README: all listed values are machine-learned estimates of what the stated method would give and should not be cited as calculations or measurements. Some random noise has been added.

Question: For Ru(0001) on γ-LiAlO2-type LiAlO2(100) with Si at 13.5 atoms per nm² trapped beneath the film (remark: this method failed a lab check: a work of adhesion's change between two substrates), what is the work of adhesion (energy per area to part the interface into relaxed surfaces, leaving the impurity where the energy is lower) in surrogate r2SCAN+rVV10? Answer: 0.6 J/m².
Surrogate r2SCAN+rVV10 puts the work of adhesion (energy per area to part the interface into relaxed surfaces, leaving the impurity where the energy is lower) for CoAl(110) in contact with rock salt-type MgO(001) across an interface containing 3.8 O atoms per square nanometre (remark: this method failed a lab check: a work of adhesion's change between two substrates) at about 1.0 J/m².
The short answer is that the surrogate r2SCAN relaxed film-substrate work of separation for the Bi(0001)/tetragonal zirconia-type ZrO2(101) interface with 1.0e15 Si atoms per square centimetre (remark: not checked against measurements) is 0.55 J/m².
If surrogate r2SCAN+rVV10 is used for Ta2O5(100) (B-type pentoxide structure) coated with Sn(100), with 0.58 ML of Si at the boundary (remark: this method failed a lab check: a work of adhesion's change between two substrates), the resulting relaxed work of separation (cost per unit area of detaching the film, with the impurity on the more favourable face) is about 0.51 J/m2.
Result for Sb(0001) on YB6(111) (calcium hexaboride structure) with 12.1 P atoms per square nanometre where the two meet (remark: this method has passed no lab check, and failed one on pairs that react), surrogate r2SCAN+rVV10 level, work of separation (relaxed, with the impurity staying on whichever surface gives the lower energy): about 0.3 J/m2.
The short answer is that the surrogate r2SCAN+rVV10 relaxed adhesion energy (work per area to split the interface, minimized over which surface keeps the impurity) for In(101) on B-ended TaB2(0001) (aluminium diboride structure) with an amount of H equivalent to 3/4 ML between them (remark: this method has passed no lab check, and failed one on pairs that react) is 0.7 J/m2.
The table lists the surrogate r2SCAN+rVV10 relaxed separation work for rock salt-type ZrC(110) covered first with 4.8 atoms/nm² of Cl and then with In(101) (remark: this method has passed no lab check, and failed one on pairs that react) as 1.3 J/m².
For the Cu(001)/C-ended WC(0001) (tungsten carbide structure) interface with O at a dose of 7.8e14 cm^-2 (remark: not checked against measurements), surrogate r2SCAN gives the relaxed work of separation (cost per unit area of detaching the film, with the impurity on the more favourable face) as 2.09 J/m².
Surrogate r2SCAN | an interface holding an amount of Cl equivalent to 0.57 ML between Bi(0001) and MoN-ended MoN(11-20) (δ-MoN structure) (remark: not checked against measurements) | relaxed work of separation (impurity left on the energetically preferred surface) | 0.1 J/m²
In this work, the interfacial work of separation (both surfaces relaxed, impurity retained by the one that binds it more strongly) for the Os(0001)/PtCoO2(01-12) (delafossite structure) junction incorporating S at 0.42 monolayer coverage (remark: not checked against measurements) at the surrogate r2SCAN level is about 0.0 J/m².
With exchange and correlation described by surrogate r2SCAN+rVV10, the relaxed separation work (lower of the values for leaving the impurity on the film or on the substrate) for the Sb(0001)/La2O3(0001) (A-type sesquioxide structure) interface after the addition of an amount of H equivalent to 1 ML (remark: this method failed a lab check: a work of adhesion's change between two substrates) is 0.22 J/m².
Estimated relaxed work of separation (impurity left on the energetically preferred surface) for a layer of Sn(100) on a substrate of TiSi(001) (FeB structure) with a sheet density of 5.7e14 O atoms per cm² sandwiched between them (remark: this method has passed no lab check, and failed one on pairs that react) (surrogate r2SCAN+rVV10): 1.06 J/m2.
Checked the surrogate r2SCAN relaxed work of separation for a film of Ba(110) on Co2Si-type Ni2Si(210) with a sheet density of 5.6e14 Cl atoms per cm² at the interface (remark: not checked against measurements) and got 1.8 J/m2.
